At the ML-r2SCAN on a learned potential's paths level, Fe vacancy diffusion in FePdP (Pnma) (path: the easiest) shows a diffusion barrier of 1.4 eV.